Surrogate-model predictions

C2/c Cu6Sn5(001) on I4/mmm Mn3Ga(001); ML-estimated r2SCAN+rVV10; separation work: 2.69 J m⁻²
IrGe(001)/Ag₂BaSnS₄(010); ML-estimated r2SCAN+rVV10 (remark: this method failed a lab check: work of separation); separation work: 1.04 J m⁻²